- Ni2Sr2Ga7 (space group No. 44): ML-r2SCAN estimated band gap 0.0 eV
- AgCuCdSiS4 (space group No. 7): ML-r2SCAN+rVV10 estimated band gap 1.4 eV